Output of a DFT surrogate for possibly hypothetical materials (not first-principles results).

Compound & Method & Remark & Work of separation [J/m²] \\
\hline
P-3m1 MgO2H2(0001) on I4/mmm Ca4Bi2O(001) & ML-r2SCAN+rVV10 & this method failed a lab check & 0.50 \\
P21/c Mg3P2O8(011) on Pnma Cd2GeAs4(001), fit 3 & ML-r2SCAN+rVV10 & this method failed a lab check & 0.41 \\
KrF2(101) (I4/mmm) on Cu2CdSnS4(001) (I-42m) & ML-r2SCAN+rVV10 & this method failed a lab check & 0.79 \\
MoN(11-20) (P63mc) on NbN(100) (Fm-3m) & ML-r2SCAN+rVV10 & this method failed a lab check & 3.78 \\
Ia-3 Pr2O3(110) on I41/amd HfSiO4(101) & ML-r2SCAN+rVV10 & this method failed a lab check & 2.50 \\
Im-3m Mo(111) on Pm-3m CsPbF3(100) & ML-r2SCAN+rVV10 & this method failed a lab check & 1.20 \\
SrBi2Ta2O9(100) (Cmc21) on LaOS(201) (Cmce), coincidence cell 2 & ML-r2SCAN+rVV10 & this method failed a lab check & 1.22 \\
ZrO2(100) (Pca21) on ScPtSb(100) (F-43m) & ML-r2SCAN+rVV10 & this method failed a lab check & 1.30 \\
PtSe2(0001) (P-3m1) on MgB7(011) (Imma) & ML-r2SCAN+rVV10 & this method failed a lab check & 1.00 \\
In(101) (I4/mmm) on GaF3(01-12) (R-3c) & ML-r2SCAN+rVV10 & this method failed a lab check & 0.33 \\
ZnTe(110) (F-43m) on W(100) (Im-3m) & ML-r2SCAN+rVV10 & this method failed a lab check & 2.42 \\
Fm-3m PtIn2(111) on Pmc21 AlGaN2(010) [wurtzite (10-10)] & ML-r2SCAN+rVV10 & this method failed a lab check & 1.48 \\
AgIn5Se8(001) (P-42m) on Ge(100) (Fd-3m) & ML-r2SCAN+rVV10 & this method failed a lab check & 0.72 \\
CaPtO3(110) (Cmcm) on KErS2(0001) (R-3m) & ML-r2SCAN+rVV10 & this method failed a lab check & 1.11 \\
NiAl(110) (Pm-3m) on Ge(110) (Fd-3m), coincidence cell 2 & ML-r2SCAN+rVV10 & this method failed a lab check & 2.12 \\
RbNdS2(0001) (R-3m) on La2Hf2O7(110) (Fd-3m) & ML-r2SCAN+rVV10 & this method failed a lab check & 0.58 \\
Al(111) (Fm-3m) on CaSc2O4(001) (Pnma) & ML-r2SCAN+rVV10 & this method failed a lab check & 1.14 \\
MoC(11-20) (P-6m2) on CdO(100) (Fm-3m) & ML-r2SCAN+rVV10 & this method failed a lab check & 2.26 \\
SrWO4(001) (I41/a) on HoTe(100) (Fm-3m) & ML-r2SCAN+rVV10 & this method failed a lab check & 0.89 \\
Fm-3m Pt(110) on I-42d CuInSe2(110) & ML-r2SCAN+rVV10 & this method failed a lab check & 2.29 \\
Cmcm ZrSi2(001) on P4/nmm LaSF(001) & ML-r2SCAN+rVV10 & this method failed a lab check & 0.82 \\
IrO2(110) (P42/mnm) on RuGa2(010) (Fddd) & ML-r2SCAN+rVV10 & this method failed a lab check & 2.70 \\
Nb3Sn(100) (Pm-3n) on AlAu(110) (P4/mmm) & ML-r2SCAN+rVV10 & this method failed a lab check & 3.05 \\
Fd-3m ZrMo2(110) on C2/m Ga2O3(100) & ML-r2SCAN+rVV10 & this method failed a lab check & 2.32 \\
InBi(001) (P4/nmm) on Bi2Al4O9(010) (Pbam) & ML-r2SCAN+rVV10 & this method failed a lab check & 0.19 \\
Cr2O3(01-12) (R-3c) on GaAs(110) (F-43m) & ML-r2SCAN+rVV10 & this method failed a lab check & 0.72 \\
Al(100) (Fm-3m) on Cu2SiS3(010) (Cc) & ML-r2SCAN+rVV10 & this method failed a lab check & 0.99 \\
Y3Al5O12(110) (Ia-3d) on BAs(110) (F-43m) & ML-r2SCAN+rVV10 & this method failed a lab check & 1.52 \\
Fm-3m ThGe(100) on Pnma ThS2(001) & ML-r2SCAN+rVV10 & this method failed a lab check & 1.22 \\
F-43m ZnSe(100) on Fm-3m CaO(100) & ML-r2SCAN+rVV10 & this method failed a lab check & 0.78 \\
R-3c NdAlO3(0001) on P63/mmc Os(0001) & ML-r2SCAN+rVV10 & this method failed a lab check & 1.59 \\
P63/mmc Er(10-11) on Pnma SrCO3(101) & ML-r2SCAN+rVV10 & this method failed a lab check & 1.01 \\